Task: estimate the ML-r²SCAN+rVV10 result for 72MgO-24.2Ga₂O₃-3.7ZnO glass (mol%) (remark: a learned potential made the glass).
Answer: formation energy per atom -2.45 eV per atom

Task: estimate the ML-r2SCAN meta-GGA result for LiCaH3 in R-3.
Answer: bulk elastic modulus 34.0 GPa

Q: What does an ML model of a learned potential give for amorphous Al37Sc37As26 oxide?
A: The density (d) is 3.56 g/cc.

Q: What does ML-DFT (PBEsol) give for a (001)-oriented tetragonal ordered Hf₀.₅Zr₀.₅Mg₃ surface in P4/mmm, tetragonal?
A: The surface energy σ is 1.07 J m⁻².

Q: What does ML-HSE06 hybrid DFT give for a vanadium-for-rhodium substitution in monoclinic Ti₂CoRhSb₂ in Pm, monoclinic (remark: further charges may be stable)?
A: The (0/+1) thermodynamic transition level above the valence band edge is 0.46 eV.

Q: What does ML-r²SCAN+rVV10 with HSE06 band edges give for Fm-3m Al(100) on Pbca PdSe2(001) (remark: this method failed a lab check)?
A: The Schottky barrier Φn is 0.38 eV.

Task: estimate the ML-r2SCAN meta-GGA result for cubic Ba₂AlIO₆ in Fm3̄m, cubic.
Answer: estimated energy gap 1.67 eV

Q: What does ML-r²SCAN+rVV10 give for Au(001) on an anti-CdI2-type Nb₂C(011̄1) substrate (remark: this method failed a lab check)?
A: The work of separation is 3.18 J m⁻².

Q: What does ML-r²SCAN+U+rVV10 give for a (110)-oriented surface of orthorhombic CuP₂O₆ (copper metaphosphate) in Pbam, orthorhombic?
A: The ionization potential (IP) is 8.12 eV.

Task: estimate the ML-r2SCAN meta-GGA result for AuPd3Zn4 in I4/mmm.
Answer: bulk elastic modulus 155 GPa

Task: estimate the ML-r²SCAN+U result for monoclinic Fe₂W₂MoO₁₂ in P2₁/c, monoclinic.
Answer: estimated energy gap 2.99 eV

Task: estimate the ML-r²SCAN+rVV10 result for Sb₁₇S₄₆Te₃₇ glass (remark: a learned potential made the glass).
Answer: Young's modulus (Y) 18.8 GPa

Task: estimate the ML-r²SCAN on a learned potential's paths result for diffusion of interstitial platinum in fcc platinum (path: the easiest).
Answer: activation energy for migration 0.68 eV

Task: estimate the ML-r²SCAN+rVV10 result for Rb2Zn3Se4 in Ibam.
Answer: shear modulus of elasticity 16.7 GPa

Q: What does ML-r2SCAN meta-GGA give for trigonal Rb₂Sn(VO₄)₂ in P3̄, trigonal?
A: The estimated energy gap is 3.95 eV.

Task: estimate the ML-r2SCAN meta-GGA result for amorphous SiO₂/HfO₂ with a mixed-oxide dipole layer (75% Ti, 25% Yb) (remark: a learned potential made the glass; this method failed a lab check; the HfO2 is largely crystalline).
Answer: ΔVth -0.066 V